Surrogate-model predictions

Q: What does surrogate HSE06 give for one H atom in an interstitial position adjacent to Mo substituting for Ga in zinc-blende GaP?
A: The fixed-charge binding energy (q = -2) is 0.29 eV.